These calculated values have been blurred a little, so none is exact

We ran approximate HSE06 hybrid DFT on the V_F–V_F pair in calcium fluoride (CaF2) [Fm-3m] and found that its charge-state transition level (0/-) under the CBM is 1.14 eV.
When the B_Si–B_C pair in 3C-silicon carbide is calculated with approximate HSE06 hybrid DFT, the charge-state transition level (+/0) under the CBM is 2.16 eV.
When the H_i–H_i pair in zircon (ZrSiO4) is calculated with approximate HSE06 hybrid DFT, the charge-state transition level (0/2-) under the CBM is 1.14 eV.